Formula	Symmetry	Theory	Result
Mg₈La₃AsH₂₂	P2₁/c	ML-r2SCAN and PBEsol+U	electronic permittivity 5.78
SrMnGe (strontium manganese germanide)	P4/nmm	ML-r2SCAN+U and HSE06	electronic permittivity 14.1
La₃HgCrS₇ (lanthanum mercury chromium sulfide)	P6₃	ML-r2SCAN and HSE06	electronic permittivity 6.73
Hf₁₆PrBa₂SbO₃₆	P3m1	ML-r2SCAN	electronic permittivity 4.63
Ba2SrLa3Cu3S9	P4	ML-HSE06	electronic permittivity 5.94
TiBa₂O₃F₂	Pnma	ML-r2SCAN	electronic permittivity 3.37
IrCu₅RaBa₂F₂₀	Cmmm	ML-r2SCAN and HSE06	electronic permittivity 2.58
K₂YScO₄ (potassium yttrium scandium oxide)	R3̄m	ML-r2SCAN+U and HSE06	electronic permittivity 3.34
CsCu₃Se₂ (cesium copper selenide)	C2/m	ML-HSE06	electronic permittivity 6.69
Al2GaAs3S12	Amm2	ML-r2SCAN	electronic permittivity 4.59
RbTlPdI₄ (rubidium thallium palladium iodide)	P4/mmm	ML-r2SCAN	electronic permittivity by r2SCAN 4.88
Be₂OSe	I4̄2d	ML-r2SCAN	electronic permittivity 4.73
Sn2TeSe	P21/m	ML-HSE06, on the structure from r2SCAN+rVV10	electronic permittivity in HSE06 20.1
strontium selenate (SrSeO₄)	I4₁/a	ML-r2SCAN	electronic permittivity by r2SCAN 2.96
Y₄MnTe₇ (yttrium manganese telluride)	Cm	ML-r2SCAN	electronic permittivity 10.1
sodium metaphosphate-I	-	ML-HSE06	electronic permittivity 2.22